Calculated results with some random noise added

- B1 MgO, Na_Mg-V_O associate: approximate hybrid DFT (HSE06) binding energy for Na_Mg′ + V_O• → (Na_Mg-V_O)× (energy cost of separating the pair) 1 eV
- 2H-MoS₂ [P6₃/mmc, hexagonal], O_S-Ta_Mo associate: approximate hybrid DFT (HSE06) binding energy for O_S× + Ta_Mo′ → (O_S-Ta_Mo)′ (energy cost of separating the pair) 0.74 eV